Machine-learning estimates, not calculations

HfO2 (Pca21), Sn atom occupying a Hf site next to substitutional Zr on the Hf sublattice; estimated HSE06; binding energy (positive if they attract) (Sn_Hf(-2) + Zr_Hf(0) → Sn_Hf–Zr_Hf(-2)) 0.07 eV
low quartz (SiO2), Nb on Si's site next to interstitial F; ML-estimated HSE06; binding energy (positive if they attract) (Nb_Si(0) + F_i(-1) → Nb_Si–F_i(-1)) 0.81 eV
alpha-Al2O3 (R-3c), Fe at a site normally held by Al paired with the Mn_Al substitutional defect at nearest-neighbour distance; ML-HSE06; binding energy of the neutral pair 0.34 eV
monoclinic Ga2O3, Na_i interstitial beside beryllium substituting for gallium; ML-estimated HSE06; binding energy (positive if they attract) (Be_Ga(0) + Na_i(+1) → Be_Ga–Na_i(+1)) 0.47 eV
diamond cubic Si (Fd-3m), Se on Si's site next to interstitial Li; ML-estimated HSE06; binding energy (positive if they attract) (Se_Si(0) + Li_i(+1) → Se_Si–Li_i(+1)) 0.49 eV
wurtzite GaN, S-on-N substitution paired with the Ti-on-Ga substitution at nearest-neighbour distance; surrogate HSE06; neutral-state association energy 0.29 eV